Estimated by a model fitted to DFT

monoclinic HfO2 (P21/c), N_O-Co_i pair
functional: surrogate HSE06
energy released by the reaction N_O(+2) + Co_i(+3) → N_O–Co_i(+5): -0.69 eV

wurtzite GaN (P63mc), substitutional C on the N site with Sr on the Ga sublattice as its nearest neighbour
functional: ML-estimated HSE06
binding energy evaluated at the conduction band's bottom: -1.13 eV

4H-SiC (P63mc), complex of Ge replacing a C atom and Ti at a Si site
functional: ML-predicted HSE06
energy gain upon Ge_C(+1) + Ti_Si(0) → Ge_C–Ti_Si(+1): 0.54 eV